Estimates from a network trained on simulations for materials that may not exist (not simulated directly)

[ML-r2SCAN+rVV10] TlCaBr3 (thallium calcium bromide) [Pnma], (100) surface plane, from the bulk band edges: ionization energy = 6.98 eV
[ML-r2SCAN+rVV10 with HSE06 band edges] LaOCl(001)/TiPtGe(110) heterojunction: valence offset (film less substrate) = -3.74 eV
[ML-HSE06] BaSnS3 (barium tin sulfide) [Pnma], La-for-Ba substitution (remark: further charges may be stable): transition level above valence band (+1/0) = 1.66 eV
[ML-r2SCAN+rVV10 with HSE06 band edges] Ba2Bi2O5(100) covered by Pd(100) (remark: this method failed a lab check): electron barrier = 1.15 eV
[ML-r2SCAN] Sr2MgUO6 (strontium magnesium uranium oxide) [P21/c]: electronic permittivity = 3.90
[ML-r2SCAN] amorphous Sn0.61Sc0.19Hf0.12Ga0.08O1.86 (remark: a learned potential made the glass): static dielectric constant = 15.6
[ML-HSE06+SOC] Zn0.4375Mg0.5625S0.25Se0.75/Sn0.0625Si0.9375 heterojunction (substrate: Ge(001)) (remark: this method failed a lab check): electron barrier from the first layer into the second = -0.62 eV
[ML-r2SCAN+rVV10] MoTcBr7 (molybdenum technetium bromide) [R-3m]: hole mass = 5.5 m_e
[ML-r2SCAN, from the Fermi surface] La4GaFe2Pt2 [Immm]: mean plasma frequency = 2.20 eV
[ML-r2SCAN with HSE06 band edges] NbCrN on Si(111), with segregated Te (remark: this method failed a lab check): electron barrier = 0.32 eV
[ML-r2SCAN] amorphous Co0.76P0.16Nb0.04C0.04 (remark: a learned potential made the glass; the modulus is about 15% above a fully relaxed glass's): Young's modulus = 164 GPa
[ML-r2SCAN] N2Na2O9PtSn3Zr2 [P3], neutral N vacancy, μ_N at the N-rich limit: formation energy = 2.75 eV
[ML-r2SCAN] ZrO2 with an AlLa metal gate (remark: a learned potential made the glass; this method failed a lab check): effective work function = 3.57 eV
[ML-r2SCAN] PtTe/In2AsP(001): interface energy = 0.51 J/m²
[ML-r2SCAN+rVV10] Al6Cr7Se16 [C2/m]: plasma frequency = 1.23 eV
[ML-r2SCAN] amorphous Si87Mg9La4 oxynitride with 14% N (remark: a learned potential made the glass): formation energy = -2.63 eV/atom